Estimated by a model fitted to DFT

TiAl(101) on MgCO3(10−14) (calcite type) was studied in estimated r2SCAN+rVV10 (remark: this method failed a lab check: a work of adhesion's change between two substrates), where its interface separation energy equals 0.68 J m⁻². Within estimated r2SCAN+rVV10, ZrGeTe4(010) covered by SrCN2(01-12) is found to have a work of separation per unit area of 0.28 J m⁻². Au(001) on V-terminated V3Si(001) (A15 type) was studied in estimated r2SCAN+rVV10 (remark: this method has passed no lab check, and failed one on pairs that react), where its interface separation energy equals 3.57 J m⁻². Within estimated r2SCAN+rVV10, PbF2(111) covered by Pd2Si(10-10) (remark: this method failed a lab check: work of separation) is found to have a work of separation per unit area of 0.83 J m⁻². Sr(001) on LaGaO3(100) (orthorhombic perovskite type) was studied in estimated r2SCAN+rVV10 (remark: this method failed a lab check: a work of adhesion's change between two substrates), where its interface separation energy equals 1.57 J m⁻². Within estimated r2SCAN+rVV10, Fm-3m TaC(100) on P6/mmm LaCu2(10-11) is found to have a work of separation per unit area of 2.1 J m⁻². TiAlN2(110) [rock salt (100)] covered by NbP(001) was studied in estimated r2SCAN+rVV10, where its work of separation per unit area equals 2.55 J m⁻². Within estimated r2SCAN+rVV10, Ca3BiN(100) covered by HfGeO4(001) is found to have a work of separation per unit area of 1.99 J m⁻². Within estimated r2SCAN+rVV10, Ge(110) covered by NiS(02-21) (remark: this method failed a lab check: work of separation) is found to have a work of separation per unit area of 1.61 J m⁻². Within estimated r2SCAN+rVV10, Zn(0001) covered by TbHg(110) is found to have a work of separation per unit area of 1.77 J m⁻². Au(001) on Ta2Si(101) (CuAl2 structure) was studied in estimated r2SCAN+rVV10 (remark: this method has passed no lab check, and failed one on pairs that react), where its interface separation energy equals 3.27 J m⁻². I41/amd CaCrO4(110) on Fm-3m KCl(100) was studied in estimated r2SCAN+rVV10, where its work of separation per unit area equals 0.28 J m⁻². Within estimated r2SCAN+rVV10, Pd(110) covered by Zn(0001) is found to have a work of separation per unit area of 3.94 J m⁻². Within estimated r2SCAN+rVV10, ScAl3C3(0001) covered by NaHoS2(0001) is found to have a work of separation per unit area of 1.62 J m⁻². TiAl(001) covered by ThN(100) was studied in estimated r2SCAN+rVV10, where its work of separation per unit area equals 2.65 J m⁻². Within estimated r2SCAN+rVV10, cubic GeTe(100) covered by V3Si(100) (remark: this method failed a lab check: work of separation) is found to have a work of separation per unit area of 2.72 J m⁻². Th(100) covered by HfN(100) was studied in estimated r2SCAN+rVV10, where its work of separation per unit area equals 2.15 J m⁻². Be(10-11) covered by VN(100) was studied in estimated r2SCAN+rVV10, where its work of separation per unit area equals 1.77 J m⁻². Within estimated r2SCAN+rVV10, Ag(110) covered by CrO2(101) is found to have a work of separation per unit area of 1.61 J m⁻². Within estimated r2SCAN+rVV10, W5Si3(101) covered by YRh2(111) is found to have a work of separation per unit area of 4.29 J m⁻². Within estimated r2SCAN+rVV10, P63/mmc Cd(10-11) on Fm-3m BaS(100) (remark: this method failed a lab check: work of separation) is found to have a work of separation per unit area of 0.64 J m⁻². rhombohedral MoS2(0001) covered by Ag2MoO4(111) was studied in estimated r2SCAN+rVV10, where its work of separation per unit area equals 0.48 J m⁻². AlInN2(010) [wurtzite (10-10)] covered by Ga(111) was studied in estimated r2SCAN+rVV10 (remark: this method failed a lab check: work of separation), where its work of separation per unit area equals 2.12 J m⁻². Within estimated r2SCAN+rVV10, Ge(110) covered by cubic CdS(100) is found to have a work of separation per unit area of 1.49 J m⁻². Bi4Ge3O12(100) covered by V(100) was studied in estimated r2SCAN+rVV10 (remark: this method failed a lab check: work of separation), where its work of separation per unit area equals 3.07 J m⁻². Within estimated r2SCAN+rVV10, CuPd(110) on Ti2N(111) (anti-rutile structure) (remark: this method has passed no lab check, and failed one on pairs that react) is found to have an interface separation energy of 3.31 J m⁻². Within estimated r2SCAN+rVV10, SrMg2As2(0001) covered by ZnTe(111)A is found to have a work of separation per unit area of 0.69 J m⁻². Within estimated r2SCAN+rVV10, KLaO2(10-14) covered by AlSb(110) is found to have a work of separation per unit area of 0.77 J m⁻². Within estimated r2SCAN+rVV10, Sr(001) on Y-terminated YB2(0001) (aluminium diboride type) (remark: this method has passed no lab check, and failed one on pairs that react) is found to have an interface separation energy of 1.02 J m⁻². CuAl2(211) covered by AuZn(110) was studied in estimated r2SCAN+rVV10, where its work of separation per unit area equals 2.29 J m⁻². ZnCr2O4(100) covered by Te(10-10) was studied in estimated r2SCAN+rVV10, where its work of separation per unit area equals 0.52 J m⁻². Within estimated r2SCAN+rVV10, orthorhombic BaTiO3(100) covered by Cr3Si(100) (remark: this method failed a lab check: work of separation) is found to have a work of separation per unit area of 2.19 J m⁻².